Calculated results with some random noise added

compound, symmetry, system, theory, transition level above valence band (-2/-3) [eV]
monoclinic HfO2, P21/c, Ca replacing a Hf atom paired with Ti at a Hf site, approximate HSE06, 4.85